| Crystal | Symmetry | System | Method | Remark | Result |
|---|---|---|---|---|---|
| Zr4BBi | Imma | - | ML-r²SCAN | - | resistivity ρ at 300 K 66 uOhm cm |
| Cd3As2O8 | P21/c, #14 | oxygen interstitial | ML-r2SCAN with HSE06 band edges | further charges may be stable | (0/1+) CTL above the VBM 1.25 eV |
| ErSbTe3 | R3m, #160 | neutral missing tellurium atom, tellurium-rich environment | ML-r2SCAN+rVV10 | - | E_form 2.03 eV |
| Bi4Ga8Zn4Nb2O27 | P21, #4 | - | ML-r2SCAN, quasi-harmonic to first order | - | direction-averaged linear expansion coefficient α_L(300 K) computed with the r2SCAN functional 4.9 10⁻⁶/K |